Provenance: each value below was estimated by a machine-learned model emulating the named method, and none was calculated or measured. Some random noise has been added.

Turning to an interface between Re and Ge (001) containing a single Sc interstitial (remark: an idealized interface), the ML-r2SCAN solute segregation energy (energy with the dopant at its preferred interface site less that with it in the semiconductor) amounts to about -3.1 eV.
With the ML-r2SCAN functional, the work of adhesion (energy per area to part the interface into relaxed surfaces, leaving the impurity where the energy is lower) for Nb (110) on MgO (001) with an amount of O equivalent to 3/4 ML trapped beneath the film (remark: not checked against measurements) works out to about 0.3 J/m2.
The Eb for neutral defects (> 0 is attractive) that ML-HSE06 assigns to interstitial Cu next to interstitial S in C (Fd-3m) is 4.8 eV.
Going by ML-HSE06, the binding energy (positive if they attract) (between neutral defects) for the As<sub>Ge</sub>–Cd<sub>Ge</sub> complex in diamond-cubic Ge should be 1.9 eV.
The work of separation after relaxation obtained with ML-r2SCAN for In (101) bonded to tungsten carbide-type TaN (10-10) with O at 7.1 atoms per nm² in between (remark: not checked against measurements) is 1.0 J/m2.
Modelling the Cl_i defect trapped by the vacancy-centred Ge2V cluster in diamond cubic Si (Fd-3m) with ML-HSE06, one finds that the attachment energy (one extra neutral interstitial joining a neutral cluster, positive if bound) is 3.59 eV.
In the ML-r2SCAN description of an interface between Y (hcp) and Si (111) containing a substitutional B atom (remark: an idealized interface), the solute segregation energy (energy with the dopant at its preferred interface site less that with it in the semiconductor) is -1.35 eV.
System: a single Cl interstitial at the plane of contact between Mo and SiGe (110) (remark: an idealized interface); functional: ML-r2SCAN; interface segregation energy: -3.1 eV.
[ML-r2SCAN] The relaxed separation energy per unit area for the La (111)/W-terminated WC (0001) interface with S impurities at 6.8e14 cm⁻² (remark: not checked against measurements) is 2.1 J/m2.
System: the Ag (111)/Ti-terminated Ti5Si3 (10-11) boundary decorated with 8.2e14 atoms/cm² of B (remark: this method has passed no lab check, and failed one on pairs that react); functional: ML-r2SCAN+rVV10; relaxed interfacial work of separation: 2.1 J/m2.
For an interstitial Na atom in the interfacial region of V/SiGe (110) (remark: an idealized interface), the energy of segregation (dopant at the optimal interface site minus dopant in the semiconductor) expected from ML-r2SCAN is about -0.76 eV.
The ML-r2SCAN prediction for the solute segregation energy (energy with the dopant at its preferred interface site less that with it in the semiconductor) of N on the Ge sublattice at the interface between Lu3Si5 and Ge (001) (remark: an idealized interface) is -4.14 eV.
Note on the Hf_i defect at the interface of PdIn on Ge (001) (remark: an idealized interface): segregation energy with ML-r2SCAN is -2.6 eV.
As for La at a site normally held by Mo adjacent to one Cr atom adsorbed on the sheet in monolayer MoSe2, the defect binding energy (pair and separate parts all uncharged, positive means bound) with ML-HSE06 comes out at about 0.9 eV.
For an interstitial Cu atom in the interfacial region of TiN/Si (001) (remark: an idealized interface), the bulk-to-interface transfer energy (dopant energy at the best interface site minus that in the semiconductor) at the ML-r2SCAN level of theory is about -1.6 eV.
For reference, the ML-HSE06 defect-pair binding energy for a complex of a vacant Se site and As at a site normally held by Mo at nearest-neighbour separation in monolayer MoSe2 (remark: all defects neutral) is 2.1 eV.
Going by ML-HSE06, the Eb for neutral pair from neutral constituents (energy cost of separating the pair) for Al_i-Mo_i in zinc-blende GaP should be 0.7 eV.
